Approximate values from a learned model for real and hypothetical materials:

[ML-DFT-r2SCAN] Ag3LaPm3Zn (P-6m2, no. 187): universal anisotropy index A^U = 0.34
[ML-DFT-r2SCAN] Ir2Ni3Zn2 (C2/m, no. 12): universal anisotropy index A^U = 1.19